Estimates, from a fitted model

# ML-estimated thermal conductivity [W/(m K)]; ML-estimated bulk modulus [gigapascals]; ML-estimated Debye characteristic temperature [K]; ML-estimated mean atomic volume [Å³]; ML-estimated Knoop hardness [GPa]
AgAs2 (silver arsenide), 4.0, 65, 215, 21, 2.3
RbYO2 (rubidium yttrium oxide), 4.1, 86, 400, 17.0, 4.3
Gd5Bi3 intermetallic, 1.9, 57, 179, 30, 2.0
Ca4TbB3Se10, 1.0, 39.8, 229, 24, 2.7
GdTlO2 (gadolinium thallium oxide), 1.6, 83, 239, 17.5, 3.4
Ge2Nb2O9, 3.6, 135, 528, 12.1, 11
Tl3SbSe4 (space group I-42m), 0.35, 20.5, 113, 30, 0.61
NaCu4S3 (sodium copper sulfide), 3.9, 58, 256, 16.4, 1.0
KCdBi, 1.3, 22.0, 144, 35, 0.9
BaAl2SiS6, 1.1, 39.3, 310, 23, 4.6
InSnTe3 (indium tin telluride), 0.56, 29.2, 150, 33, 1.1
Er2In2Ho2Si6O21, 3.6, 159, 498, 12.5, 9
Si2Ni5P, 19, 188, 412, 11.3, 6.9
Zr5Cr2Ge3S2O17, 2.9, 173, 528, 12.3, 10
Rb2AgP, 1.0, 20.6, 157, 31, 1.1
Ba4MnFeCo24Si15, 6.5, 142, 414, 13.7, 10
Ce0.57Ho0.43 (space group R-3m), 7.4, 27.3, 140, 33, 0.47
BiPtS2 (bismuth platinum sulfide), 2.5, 79, 205, 21, 2.1
CaEr2Nb2CO11, 1.4, 136, 428, 12.2, 6.6
CuSbSeO, 1.2, 79, 267, 16.9, 1.8
Zr0.72Ti0.28SnSe3 (zirconium titanium tin selenide), 0.79, 31.9, 198, 25, 1.4
PInO5 (space group P212121), 5.4, 66, 413, 13.1, 5.8
Zn0.84Be0.16Se (zinc beryllium selenide) (space group F-43m), 4.8, 69, 285, 22, 2.1
Si2.3Ge0.7N3.71O0.22, 19, 195, 820, 11.4, 22